Machine-learning estimates, not calculations

Compound  System  Theory  Binding energy (positive if they attract) (Fermi level at the valence band's top) [eV]
bulk 2H-MoS2  complex of Ga replacing a Mo atom and a vacant Mo site  ML-predicted HSE06  1.29